Predictions of a model fitted to DFT for real and hypothetical materials.

formula & functional & remark & VBM of the first layer relative to the second layer [eV] \\
\hline
In0.5Ga0.5As0.75P0.25/In0.8125Ga0.1875As on AlP0.3125Sb0.6875(110) & ML-HSE06 + spin-orbit coupling & this method failed a lab check & -0.1 \\
CdSe/ZnSe$_{0.375}$Te$_{0.625}$ heterojunction grown on Zn$_{0.125}$Cd$_{0.875}$Se(001) & ML-HSE06 + spin-orbit coupling & this method failed a lab check & -0.6 \\
In$_{0.8125}$Ga$_{0.1875}$As/In$_{0.9375}$Ga$_{0.0625}$As heterojunction grown on InP(001) & ML-HSE06 + spin-orbit coupling & this method failed a lab check & 0.0 \\
CdS$_{0.8125}$Se$_{0.1875}$/Al$_{0.3125}$Ga$_{0.6875}$As$_{0.1875}$Sb$_{0.8125}$ heterojunction grown on InP(001) & ML-HSE06 + spin-orbit coupling & this method failed a lab check & -1.8 \\
In$_{0.1875}$Ga$_{0.8125}$As$_{0.0625}$Sb$_{0.9375}$/In$_{0.125}$Ga$_{0.875}$Sb heterojunction grown on InP(001) & ML-HSE06 + spin-orbit coupling & this method failed a lab check & 0.0 \\
In$_{0.1875}$Ga$_{0.8125}$P/In$_{0.5}$Al$_{0.5}$As$_{0.625}$P$_{0.375}$ heterojunction grown on GaAs(001) & ML-HSE06 + spin-orbit coupling & this method failed a lab check & -0.1 \\
Al$_{0.25}$Ga$_{0.75}$As$_{0.5}$P$_{0.5}$/Al$_{0.4375}$Ga$_{0.5625}$As$_{0.75}$P$_{0.25}$ heterojunction grown on In$_{0.25}$Al$_{0.75}$As(001) & ML-HSE06 + spin-orbit coupling & this method failed a lab check & 0.0 \\
ZnS$_{0.625}$Te$_{0.375}$/AlAs$_{0.8125}$Sb$_{0.1875}$ heterojunction grown on GaAs(110) & ML-HSE06 + spin-orbit coupling & this method failed a lab check & -0.5 \\
InAs$_{0.8125}$P$_{0.1875}$/In$_{0.875}$Ga$_{0.125}$As$_{0.375}$P$_{0.625}$ heterojunction grown on InP(001) & ML-HSE06 + spin-orbit coupling & this method failed a lab check & 0.3 \\
In$_{0.1875}$Al$_{0.375}$Ga$_{0.4375}$P/GaAs$_{0.875}$Sb$_{0.125}$ heterojunction grown on GaAs(001) & ML-HSE06 + spin-orbit coupling & this method failed a lab check & -0.8 \\
Al$_{0.625}$Ga$_{0.375}$As$_{0.125}$Sb$_{0.875}$/AlAs$_{0.1875}$Sb$_{0.8125}$ heterojunction grown on InAs$_{0.625}$P$_{0.375}$(001) & ML-HSE06 + spin-orbit coupling & this method failed a lab check & 0.2 \\
In0.375Al0.4375Ga0.1875As0.3125Sb0.6875/Hg0.6875Cd0.3125S on Al0.625Ga0.375Sb(001) & ML-HSE06 + spin-orbit coupling & this method failed a lab check & 0.8 \\
In0.875Ga0.125P/In0.4375Ga0.5625As on AlP0.375Sb0.625(110) & ML-HSE06 + spin-orbit coupling & this method failed a lab check & -0.4 \\
GaAs0.0625Sb0.9375/In0.5625Al0.25Ga0.1875P on GaSb(001) & ML-HSE06 + spin-orbit coupling & this method failed a lab check & 0.8 \\
Si$_{0.84375}$Ge$_{0.125}$Sn$_{0.03125}$/Si$_{0.53125}$Ge$_{0.46875}$ heterojunction grown on Si$_{0.5}$Ge$_{0.5}$(001) & ML-HSE06 + spin-orbit coupling & this method failed a lab check & -0.1 \\
Al0.75Ga0.25As0.25Sb0.75/In0.5625Al0.4375P on InAs(001) & ML-HSE06 + spin-orbit coupling & this method failed a lab check & 0.5 \\